Estimates from a network trained on simulations for real and hypothetical materials (not simulated directly)

ML-r²SCAN run on PdCoZnMg (P3̄m1) finished: formation energy from the elements = -0.22 eV atom⁻¹
ML-r²SCAN run on melt-quenched amorphous La₅₄Na₁₅Se₃₁ (remark: a learned potential made the glass) finished: static k value = 19.6
ML-r²SCAN run on NaPbAsS3 (P21/c) finished: effective hole mass = 1.26 m₀
ML-r²SCAN run on crystalline Ta₃HfC₄ on top of amorphous Al₂O₃ (remark: a learned potential made the glass; this method failed a lab check) finished: effective workfunction Φ_eff = 3.79 eV
ML-HSE06 run on Y7PF12 (R-3) finished: estimated band-gap energy = 0.55 eV
ML-r²SCAN run on LaTlSi₂S₆ (P1̄) finished: shear modulus G = 12.3 GPa
ML-r²SCAN run on Co2HfGe (Pnma) finished: shear modulus G = 72 GPa
ML-r2SCAN with HSE06 band edges run on BaMgC₂O₆ (R3̄m), Ba-on-Mg antisite defect (remark: further charges may be stable) finished: charge-state transition level (-/0) referenced to the VBM = 5.58 eV
ML-r2SCAN+rVV10 run on amorphous Si75B17P8 oxide (remark: a learned potential made the glass) finished: mass density (ρ) = 2.17 g/cm3
ML-r²SCAN run on Bi₂TlAu₂ (I4/mmm) finished: shear modulus G = 11.6 GPa
ML-HSE06 with spin–orbit coupling run on InAlSb (In content 18.75%)/Al₀.₅Ga₀.₅As₀.₅Sb₀.₅ heterojunction (substrate: GaSb(001)) (remark: this method failed a lab check) finished: valence band lineup (In₀.₁₈₇₅Al₀.₈₁₂₅Sb measured from Al₀.₅Ga₀.₅As₀.₅Sb₀.₅) = 0.08 eV
ML-r2SCAN+rVV10 run on RbMn2S3 (Cmcm) finished: formation energy from the elements = -1.10 eV atom⁻¹